Surrogate-model predictions for real and hypothetical materials:

When Rb2NiAs2 (space group Cmcm, No. 63) is calculated with ML-DFT (r2SCAN) (remark: without LO-TO splitting), the highest Γ-point phonon frequency is 314 cm^-1. When R-3m B(11-20) on Fm-3m CaO(100) is calculated with ML-r2SCAN+rVV10 with HSE06 band edges, the barrier height for holes going from B to CaO is 3.85 eV. When BaBe2Sb2 (space group P-3m1) (at 300 K) is calculated with ML-r2SCAN+rVV10, the lattice thermal conductivity without isotope scattering is 13.9 W/(m K). We ran ML-DFT (r2SCAN) on MoIrAs (space group Pnma, No. 62) and found that its predicted energy band gap is 0.00 eV.